a-Si0.76Ta0.24O2.12
functional: ML-r2SCAN+rVV10
remark: a learned potential made the glass
Young's modulus: 67 GPa

amorphous Co57P27Si16
functional: ML-r2SCAN
remark: a learned potential made the glass; the modulus is about 15% above a fully relaxed glass's
Young's modulus: 182 GPa

a-Ti0.69Si0.31O2
functional: ML-r2SCAN+rVV10
remark: a learned potential made the glass
Young's modulus: 91 GPa

a-Si0.13Sb0.46Se0.41
functional: ML-r2SCAN+rVV10
remark: a learned potential made the glass
Young's modulus: 21.2 GPa

a-Zr0.58Al0.3Ge0.12O1.85
functional: ML-r2SCAN+rVV10
remark: a learned potential made the glass
Young's modulus: 135 GPa

amorphous Ti27Zr37Al36
functional: ML-r2SCAN
remark: a learned potential made the glass; the modulus is about 15% above a fully relaxed glass's
Young's modulus: 106 GPa

a-Sc0.63N0.37 (2.738 g/cc)
functional: ML-r2SCAN+rVV10
remark: a learned potential made the glass
Young's modulus: 157 GPa

a-W0.12Si0.88 (2.512 g/cc)
functional: ML-r2SCAN+rVV10
remark: a learned potential made the glass
Young's modulus: 137 GPa